# Values estimated by a neural network (not first-principles results)

We ran ML-r²SCAN+rVV10 on intermetallic Ba$_{2}$IrGa$_{2}$ in No. 166 and found that its volume is 31.3 Å³/atom.

We ran ML-r2SCAN meta-GGA on AuSr$_{8}$W$_{7}$O$_{32}$ (gold strontium tungsten oxide) in No. 1 and found that its cohesive energy is 6.05 eV/atom.